* SrGeO₃/NaNbO₃ grown on KNbO₃(001): an ML model of a dielectric-dependent hybrid + spin-orbit coupling (remark: this method failed a lab check) conduction-band edge of the second layer above that of the first layer 1.0 eV
* SrZrₓSn₁₋ₓO₃ (x = 0.5)/NaSbO₃ grown on KTaO₃(001): an ML model of a dielectric-dependent hybrid + spin-orbit coupling (remark: this method failed a lab check) conduction-band edge of the second layer above that of the first layer -4.0 eV
* BaₓSr₁₋ₓHfO₃ (x = 0.5)/La₀.₅Bi₀.₅In₀.₅Y₀.₅O₃ grown on Ba₀.₅Sr₀.₅Zr₀.₇₅Sn₀.₂₅O₃(001): an ML model of a dielectric-dependent hybrid + spin-orbit coupling (remark: this method failed a lab check) conduction-band edge of the second layer above that of the first layer -0.7 eV
* K0.5Ag0.5NbO3/PbTiO3 on SrZrO3(001): an ML model of a dielectric-dependent hybrid + spin-orbit coupling (remark: this method failed a lab check) conduction-band edge of the second layer above that of the first layer 0.3 eV
* Sr0.5Pb0.5SnO3/BiLuO3 on Ba0.5Pb0.5Hf0.5Ti0.5O3(001): an ML model of a dielectric-dependent hybrid + spin-orbit coupling (remark: this method failed a lab check) conduction-band edge of the second layer above that of the first layer 1.1 eV
* β-(InₓGa₁₋ₓ)₂O₃ (x = 0.125)/β-Al₀.₂₅In₀.₂₅Ga₁.₅O₃ grown on β-Al₀.₅Ga₁.₅O₃(2̄01): an ML model of a dielectric-dependent hybrid + spin-orbit coupling (remark: this method failed a lab check) conduction-band edge of the second layer above that of the first layer 0.2 eV
* BiGaO₃/K₀.₅Na₀.₅Ta₀.₂₅Nb₀.₇₅O₃ grown on NdGaO₃(001): an ML model of a dielectric-dependent hybrid + spin-orbit coupling (remark: this method failed a lab check) conduction-band edge of the second layer above that of the first layer -0.9 eV
* β-Al₁.₂₅In₀.₂₅Ga₀.₅O₃/β-(AlₓGa₁₋ₓ)₂O₃ (x = 0.375) grown on β-AlGaO₃(2̄01): an ML model of a dielectric-dependent hybrid + spin-orbit coupling (remark: this method failed a lab check) conduction-band edge of the second layer above that of the first layer -0.1 eV
* LaGaO₃/NaNbO₃ grown on KTa₀.₅Nb₀.₅O₃(001): an ML model of a dielectric-dependent hybrid + spin-orbit coupling (remark: this method failed a lab check) conduction-band edge of the second layer above that of the first layer -2.2 eV
* β-Al₁.₂₅In₀.₂₅Ga₀.₅O₃/β-AlₓIn₁₋ₓGaO₃ (x = 0.75) grown on β-Al₀.₇₅Ga₁.₂₅O₃(2̄01): an ML model of a dielectric-dependent hybrid + spin-orbit coupling (remark: this method failed a lab check) conduction-band edge of the second layer above that of the first layer -0.3 eV
* Ba₀.₅Sr₀.₅Zr₀.₇₅Ti₀.₂₅O₃/PbZrₓSn₁₋ₓO₃ (x = 0.5) grown on KTa₀.₂₅Nb₀.₇₅O₃(001): an ML model of a dielectric-dependent hybrid + spin-orbit coupling (remark: this method failed a lab check) conduction-band edge of the second layer above that of the first layer -0.5 eV
* BaₓPb₁₋ₓHfO₃ (x = 0.5)/PbSnO₃ grown on BaSn₀.₂₅Ge₀.₇₅O₃(001): an ML model of a dielectric-dependent hybrid + spin-orbit coupling (remark: this method failed a lab check) conduction-band edge of the second layer above that of the first layer -0.9 eV
* SrSnₓTi₁₋ₓO₃ (x = 0.75)/KₓNa₁₋ₓTaO₃ (x = 0.5) grown on Sr₀.₅Pb₀.₅SnO₃(001): an ML model of a dielectric-dependent hybrid + spin-orbit coupling (remark: this method failed a lab check) conduction-band edge of the second layer above that of the first layer -1.0 eV
* PbTiO₃/CaₓPb₁₋ₓSnO₃ (x = 0.5) grown on SrSn₀.₂₅Ti₀.₇₅O₃(001): an ML model of a dielectric-dependent hybrid + spin-orbit coupling (remark: this method failed a lab check) conduction-band edge of the second layer above that of the first layer 0.8 eV
* PbSnₓTi₁₋ₓO₃ (x = 0.5)/AgSbO₃ grown on BaSnO₃(001): an ML model of a dielectric-dependent hybrid + spin-orbit coupling (remark: this method failed a lab check) conduction-band edge of the second layer above that of the first layer -2.3 eV
* NaTaₓSb₁₋ₓO₃ (x = 0.5)/NaSbO₃ grown on La₀.₅Y₀.₅Ga₀.₂₅Sc₀.₇₅O₃(001): an ML model of a dielectric-dependent hybrid + spin-orbit coupling (remark: this method failed a lab check) conduction-band edge of the second layer above that of the first layer -2.1 eV
* SrZr0.75Hf0.25O3/BaZrO3 on SrHf0.5Ti0.5O3(001): an ML model of a dielectric-dependent hybrid + spin-orbit coupling (remark: this method failed a lab check) conduction-band edge of the second layer above that of the first layer -0.7 eV
* β-Lu0.75Ga1.25O3/β-Al0.5In0.5GaO3 on β-Al0.75In0.5Ga0.75O3(−201): an ML model of a dielectric-dependent hybrid + spin-orbit coupling (remark: this method failed a lab check) conduction-band edge of the second layer above that of the first layer -0.4 eV
* BaHfₓTi₁₋ₓO₃ (x = 0.75)/Sr₀.₅Pb₀.₅Sn₀.₇₅Ge₀.₂₅O₃ grown on Ba₀.₅Pb₀.₅TiO₃(001): an ML model of a dielectric-dependent hybrid + spin-orbit coupling (remark: this method failed a lab check) conduction-band edge of the second layer above that of the first layer -0.9 eV
* SrₓPb₁₋ₓZrO₃ (x = 0.5)/SrZrₓHf₁₋ₓO₃ (x = 0.5) grown on BiLuO₃(001): an ML model of a dielectric-dependent hybrid + spin-orbit coupling (remark: this method failed a lab check) conduction-band edge of the second layer above that of the first layer 0.5 eV
* PbZrO₃/LaScO₃ grown on K₀.₅Na₀.₅NbO₃(001): an ML model of a dielectric-dependent hybrid + spin-orbit coupling (remark: this method failed a lab check) conduction-band edge of the second layer above that of the first layer 2.3 eV
* YₓBi₁₋ₓInO₃ (x = 0.5)/YₓBi₁₋ₓScO₃ (x = 0.5) grown on SrHf₀.₂₅Ti₀.₇₅O₃(001): an ML model of a dielectric-dependent hybrid + spin-orbit coupling (remark: this method failed a lab check) conduction-band edge of the second layer above that of the first layer 0.0 eV
* SrZrₓSn₁₋ₓO₃ (x = 0.25)/SrHfO₃ grown on LSAT(001): an ML model of a dielectric-dependent hybrid + spin-orbit coupling (remark: this method failed a lab check) conduction-band edge of the second layer above that of the first layer 0.7 eV
* β-(AlₓGa₁₋ₓ)₂O₃ (x = 0.625)/β-Y₂O₃ grown on β-Al₀.₇₅Ga₁.₂₅Te₃(001): an ML model of a dielectric-dependent hybrid + spin-orbit coupling (remark: this method failed a lab check) conduction-band edge of the second layer above that of the first layer 0.9 eV
* Ba₀.₅Ca₀.₅Hf₀.₂₅Sn₀.₇₅O₃/KTaO₃ grown on Ba₀.₅Pb₀.₅TiO₃(001): an ML model of a dielectric-dependent hybrid + spin-orbit coupling (remark: this method failed a lab check) conduction-band edge of the second layer above that of the first layer -1.2 eV
* SrHfO3/BiScO3 on BaSnO3(001): an ML model of a dielectric-dependent hybrid + spin-orbit coupling (remark: this method failed a lab check) conduction-band edge of the second layer above that of the first layer -1.8 eV
* Ba₀.₅Sr₀.₅Zr₀.₂₅Ti₀.₇₅O₃/BaSnO₃ grown on LaGaO₃(001): an ML model of a dielectric-dependent hybrid + spin-orbit coupling (remark: this method failed a lab check) conduction-band edge of the second layer above that of the first layer -0.5 eV
* β-AlIn0.25Ga0.75O3/β-Ga2O3 on β-Al0.25Ga1.75O3(010): an ML model of a dielectric-dependent hybrid + spin-orbit coupling (remark: this method failed a lab check) conduction-band edge of the second layer above that of the first layer -0.6 eV
* BaZrO₃/SrTiO₃ grown on CaTiO₃(001): an ML model of a dielectric-dependent hybrid + spin-orbit coupling (remark: this method failed a lab check) conduction-band edge of the second layer above that of the first layer -1.1 eV
* La0.5Bi0.5Al0.5Lu0.5O3/NaSbO3 on BaTiO3(001): an ML model of a dielectric-dependent hybrid + spin-orbit coupling (remark: this method failed a lab check) conduction-band edge of the second layer above that of the first layer -2.4 eV
* La₀.₅Bi₀.₅Al₀.₇₅Sc₀.₂₅O₃/SrZrₓTi₁₋ₓO₃ (x = 0.25) grown on SrTiO₃(001): an ML model of a dielectric-dependent hybrid + spin-orbit coupling (remark: this method failed a lab check) conduction-band edge of the second layer above that of the first layer -0.8 eV
* KTaO₃/Ba₀.₅Sr₀.₅Sn₀.₅Ti₀.₅O₃ grown on SrSnO₃(001): an ML model of a dielectric-dependent hybrid + spin-orbit coupling (remark: this method failed a lab check) conduction-band edge of the second layer above that of the first layer 1.1 eV